Predictions of a model fitted to DFT for possibly hypothetical materials:

[ML-r²SCAN+rVV10] sillenite-type Bi12GaO20, (110)-oriented surface: vacuum work function = 5.3 eV
[ML-DFT-r2SCAN] SrPd5Ge2 [Immm], (013)-oriented surface: E_surf = 1.1 J/m²
[ML-DFT-r2SCAN] PdGa/GaN (000-1) interface: interface energy = 1.6 J/m²
[ML-DFT-r2SCAN] LaGe/ZnO (10-10) interface: interface energy = -2.8 J/m²
[ML-DFT-r2SCAN] Ni2GaPtAl2 [P4mm]: formation energy from the elements = -0.7 eV/atom
[ML-DFT-r2SCAN] Ca4AcZrIrOs [P-43m]: plasma energy = 2.4 eV
[ML-r²SCAN+rVV10, without spin-orbit coupling, averaged at 300 K, over all directions] LaSc(BO3)2 [P21/m]: average hole effective mass = 2.1 mₑ
[ML-DFT-r2SCAN] Pd3Sn2Si4 [Cmcm]: predicted energy gap = 0.0 eV
[ML-DFT-HSE06] Mg3Ga2H12 [P-3]: predicted energy gap = 4.7 eV
[ML-r²SCAN+rVV10] germanium-selenium-sulfur glass (50 at.% Ge, 11 at.% Se and 39 at.% S) (remark: a learned potential made the glass): formation energy E_f = -0.1 eV/atom
[ML-DFT-r2SCAN] CeOF [Pmmm]: effective mass of a hole (m*_h) = 33 mₑ
[ML-r²SCAN+rVV10] gallium-germanium-antimony-selenium glass (16 at.% Ga, 26 at.% Ge, 33 at.% Sb and 25 at.% Se) (remark: a learned potential made the glass): formation energy E_f = -0.1 eV/atom
[ML-DFT-r2SCAN] Si20.6Mg19O60.3 glass (remark: a learned potential made the glass): energy of formation = -2.9 eV/atom
[ML-r²SCAN+rVV10] C2H5N3OMo [P21]: m_e* = 6 mₑ
[ML-r²SCAN+rVV10] ZnTeSe2O8 [Ibca]: predicted energy gap = 3.3 eV
[ML-DFT-r2SCAN] crystalline IrMo/amorphous SiO2 interface (remark: a learned potential made the glass; this method failed a lab check): Φ_m,eff = 4.6 eV
[ML-HSE06 + spin-orbit coupling] Zn0.625Cd0.375Se0.4375Te0.5625/GaAsSb (Sb content 75%) heterostructure, coherently strained to (001)-oriented InP (remark: this method failed a lab check): VBO (Zn0.625Cd0.375Se0.4375Te0.5625 relative to GaAs0.25Sb0.75) = -0.9 eV
[ML-r²SCAN+rVV10 with HSE06 band edges] NaBr (100)/CaPtO3 (010) interface: VBO (NaBr relative to CaPtO3) = -1.3 eV
[ML-DFT-r2SCAN] Hf3ReO8 [P-3m1], (01-11)-oriented surface: IP = 5.1 eV
[ML-r²SCAN+rVV10] amorphous Al43Zr42Y15 oxide (remark: a learned potential made the glass): formation energy E_f = -3.5 eV/atom
[ML-r²SCAN+U+rVV10] Lu2SiSnO7 [Cmcm]: shear elastic modulus = 89 GPa
[ML-DFT-r2SCAN] glassy calcium-titanium-zinc (56 at.% Ca, 34 at.% Ti and 10 at.% Zn) (remark: a learned potential made the glass; the modulus is about 15% above a fully relaxed glass's): Young's modulus E = 25 GPa
[an ML model of a dielectric-dependent hybrid + spin-orbit coupling] β-(In0.125Ga0.875)2O3/β-Al1.25In0.25Ga0.5O3 heterostructure, coherently strained to (−201)-oriented β-In0.25Ga1.75O3 (remark: this method failed a lab check): CBO (β-Al1.25In0.25Ga0.5O3 relative to β-In0.25Ga1.75O3) = 0.7 eV
[ML-DFT-HSE06] Ba4Bi2O [P21/m], N dopant on an O site (remark: further charges may be stable): transition level ε(+1/0) measured from the VBM = 0.1 eV